BaAgLa (C2/m) by ML-r2SCAN meta-GGA -> states at Fermi level 0.98 per eV per atom
Ca₄NpPaTl₆Se₁₂ (I-42m) by ML-r²SCAN+rVV10 -> hole mass (along c) 1.17 m_e
Rb2TiTe3 (Cmcm) by ML-r²SCAN+rVV10 shifted to the HSE06 gap -> direct absorption at 589 nm 20.5 per μm
Cs₄PtAu₂ (I-42d) by ML-r²SCAN shifted to the HSE06 gap -> onset of direct absorption at 1 per μm 1.93 eV
barium platinate (BaPtO₃) (P3m1) by ML-r2SCAN meta-GGA -> electron mass (in the ab plane) 3.2 m_e
NaGeSbO5 (P-1) by ML-r2SCAN meta-GGA -> hydrostatic bulk modulus 92 GPa
In₀.₆₂₅Al₀.₂₅Ga₀.₁₂₅P/InAlAs (In fraction 0.0625) heterostructure grown on GaAs(001) by ML-HSE06 + SOC -> predicted first layer's gap 2.10 eV
SeP₂O₇ (Fdd2) by ML-r²SCAN+U and HSE06 -> largest longitudinal d 17.0 pC/N
Sc₁₁S₁₈ (P-62c) by ML-r²SCAN+rVV10 -> Poisson ratio 0.302
Zr₂MnNb₂V (P2/m) by ML-r2SCAN meta-GGA -> rms Fermi velocity 2.12 ×10⁵ m/s
Tm3As5O12 (Pmna), interstitial Tm, in the growth that favours it most by ML-r²SCAN with HSE06 band edges (remark: further charges may be stable) -> formation energy with Fermi level at valence band top (charge +2) 1.04 eV
RbKAu₂Se₂ (C222) by ML-r²SCAN+rVV10 -> hole mass (along c) 1.16 m_e
LaRhSb₂ (P4/nmm) by ML-r²SCAN+rVV10 -> highest phonon frequency 195 cm-1
GeV2N4F2 (Pnma) by ML-r²SCAN+U shifted to the HSE06 gap -> Abbe number 8.2
PrNdW₂N₆ (Pc) by ML-r2SCAN meta-GGA -> distance to the next conduction band 0.36 eV
BaCaSi₄Pd₂ (I-4m2) by ML-r2SCAN meta-GGA -> states at Fermi level with spin-orbit coupling 0.400 per eV per atom
AgIn3As2Se2 (P-4m2) by ML-r2SCAN meta-GGA -> largest longitudinal g 20 mV m/N
Ba₃SiTe₂SeO₁₂ (P2/m), temperature: 300 K by ML-r2SCAN meta-GGA -> median free path (heat carriers) 8.2 nm
NiSrP4O12 (Cm) by ML-r²SCAN+U -> predicted gap slope with log volume -1.15 eV
CsCuAsO₄ (R3) by ML-r²SCAN shifted to the HSE06 gap -> Abbe number 25.9
CuMo₃Te₃ (P6₃/m) by ML-r²SCAN+rVV10 -> elastic constant (C13) 25 GPa
C10H15As5Cu2FeCl2 (P-1) by ML-r²SCAN + SOC -> valence spin splitting 0.00 meV
amorphous GeSbTeSe (atomic ratio Ge:Sb:Te:Se = 5:21:21:53) by ML-r²SCAN+rVV10 (remark: a learned potential made the glass) -> mean bond length 2.617 Å
YHfGa₄ (Cmcm) by ML-r2SCAN meta-GGA -> elastic constant (C13) 66 GPa
Sr₆Mn₃Ga₂Co₃Sb₄C₃ (P3m1) by ML-r2SCAN meta-GGA -> volume 22.7 Å³/atom
Ca₂V₂Fe₁₅ (R-3m) by ML-r2SCAN meta-GGA -> elastic constant (C44) 62.7 GPa
YbRh₂Zn₂ (I4/mmm) by ML-r2SCAN meta-GGA -> interband ε2 (0.5 eV) 70
ZnBiCl5 (Cc) by ML-r²SCAN shifted to the HSE06 gap -> efficiency of an ideal solar cell 0.5 μm thick by direct absorption 0.0 %
CaZr₄In₆NiIr₂ (I422) by ML-r2SCAN meta-GGA (remark: probably metallic, and in good metals electrons carry most of the heat) -> minimum lattice thermal conductivity 0.677 W/(m K)
Sr4In3Mo (Pmm2) by ML-r2SCAN meta-GGA -> elastic constant (C44) 21.7 GPa
CaPd4Au5 (P4/mmm) by ML-r2SCAN meta-GGA -> volume 17.5 Å³/atom
(010) BeRuF₆ surface (P-1) by ML-r2SCAN meta-GGA -> tensile surface stress averaged over directions -0.18 N/m